Surrogate-model predictions

With ML-r²SCAN+rVV10, we obtain for a film of hexagonal WC(10-11) on chalcopyrite-type CuPN2(100) (remark: this method failed a lab check: work of separation) a work of separation W_sep of 3.39 J/m².
With ML-r²SCAN+rVV10, we obtain for a film of orthorhombic Pd3Te2(010) on tetragonal SnF4(001) (remark: this method failed a lab check: work of separation) a work of separation W_sep of 0.46 J/m².
With ML-r²SCAN+rVV10, we obtain for a film of tetragonal Ta3B2(110) on cubic K2Se(110) (remark: this method failed a lab check: work of separation) a work of separation W_sep of 1.04 J/m².
With ML-r²SCAN+rVV10, we obtain for a film of orthorhombic perovskite NaMgF3(101) on CdSb-type ZnAs(100) a work of separation W_sep of 0.41 J/m².
Calculations on PbWO4(101) covered by NiAl(110) with ML-r²SCAN+rVV10 (remark: this method failed a lab check: a work of adhesion's change between two substrates) yield a work of separation W_sep of 0.7 J/m².
With ML-r²SCAN+rVV10, we obtain for a film of α-Ga(111) on hexagonal K3Sb(10-10) (remark: this method failed a lab check: work of separation) a work of separation W_sep of 0.83 J/m².
Calculations on a film of B2 TiTc(100) on hexagonal ZnO(10-10) with ML-r²SCAN+rVV10 (remark: this method failed a lab check: work of separation) yield a work of separation W_sep of 2.55 J/m².
With ML-r²SCAN+rVV10, we obtain for BeO(10−10) covered by Mg(0001) (remark: this method failed a lab check: a work of adhesion's change between two substrates) a work of separation W_sep of 0.39 J/m².